At the ML-r2SCAN level, YNiF5 (space group C2/c) shows a m_h of 16.8 m_0.
According to ML-r²SCAN+U, SrBe2F6 (space group P-4c2) has an estimated E_g of 7.71 eV.
At the ML-r²SCAN+rVV10 level, C16H14N2O4S (space group P-1) shows a formation energy per atom of -0.18 eV per atom.
At the ML-HSE06 + SOC level, In0.75Ga0.25As/In0.75Al0.25P on GaAs(001) (remark: this method failed a lab check) shows a conduction band step from In0.75Ga0.25As to In0.75Al0.25P of 0.75 eV.
According to ML-r2SCAN, amorphous PbAsTe (atomic ratio Pb:As:Te = 34:39:27) (remark: a learned potential made the glass) has a static relative permittivity of 30.9.
At the ML-r²SCAN+rVV10 with HSE06 band edges level, the CuPd(110)/LiTaO3(11−20) (lithium niobate structure) interface shows an electron injection barrier of 1.70 eV.
At the ML-r²SCAN+U level, BaCr2S(PS4)2 (space group Pnma) shows a formation energy per atom of -0.89 eV per atom.
According to ML-HSE06 + SOC, the interface of In0.3125Ga0.6875Sb with In0.5Al0.5P on a (001) GaSb substrate (remark: this method failed a lab check) has a valence band step from In0.5Al0.5P to In0.3125Ga0.6875Sb of 1.04 eV.
At the ML-r2SCAN level, V10Al6B (space group P-31m) shows a bulk modulus B_0 of 147 GPa.
According to ML-r²SCAN with HSE06 band edges, a rubidium self-interstitial (Rb_i) in Rb3(CO3)F (space group R-3c) (in the growth regime where the defect forms most readily) (remark: further charges may be stable) has a formation energy for E_F in the middle of the band gap of 0.83 eV.
At the ML-HSE06 level, LiBi3Te5 (space group C2/m) shows an estimated E_g of 0.93 eV.
According to ML-r2SCAN, Ba3Sr2Mg9Sc4 (space group C2) has an elastic shear modulus of 13.6 GPa.
At the ML-r²SCAN+rVV10 level, amorphous P–Pb–O (24.8 at.% P, 6.6 at.% Pb and 68.6 at.% O) (remark: a learned potential made the glass) shows a Young's modulus of 43.6 GPa.
According to ML-r²SCAN with HSE06's shift, amorphous Pb–Te–Bi–O (20.5 at.% Pb, 10.9 at.% Te, 10.5 at.% Bi and 58.1 at.% O) (remark: a learned potential made the glass; this method failed a lab check) has an estimated Tauc bandgap E_g of 3.08 eV.
At the ML-r²SCAN+rVV10 level, a neutral Y vacancy in Y5Sb2 (space group Cmcm) (Y-rich) shows a formation energy of 0.95 eV.
According to ML-r²SCAN+rVV10, a neutral Se vacancy in Bi3CrSe6 (space group P21/m) (Se-rich) has a formation energy of 1.39 eV.